Machine-learning estimates, not calculations

monoclinic ZrO2, nearest-neighbor pair of tantalum in place of one zirconium atom and tantalum in place of one zirconium atom by ML-HSE06 => binding energy associated with Ta_Zr(+1) + Ta_Zr(+1) → Ta_Zr–Ta_Zr(+2) -0.11 eV
hexagonal La2O3, P on La's site next to a vacancy of La by estimated HSE06 => charge-conserving binding energy for P_La(-3) + v_La(-3) → P_La–v_La(-6) -0.82 eV
monoclinic HfO2 [P21/c], zirconium atom occupying a hafnium site beside bromine replacing an oxygen atom by ML-HSE06 => binding energy at E_F = mid-gap 0.06 eV
anatase TiO2, Cl on O's site next to Sn on Ti's site by estimated HSE06 => stabilization energy of the pair in Cl_O(+3) + Sn_Ti(0) → Cl_O–Sn_Ti(+3) -0.1 eV